Surrogate-model predictions

surrogate r2SCAN+rVV10 predicts that Pm-3m YPt3(100) on Pbam Ru5Si3(100) has a work of separation of 4.21 J m⁻².